Machine-learning estimates, not calculations

Within ML-predicted HSE06, the I_O-Si_Hf pair in HfO2 (Pca21) (remark: shallow levels aren't counted) is found to have a +3/+1 thermodynamic level (from VBM) of 1.17 eV.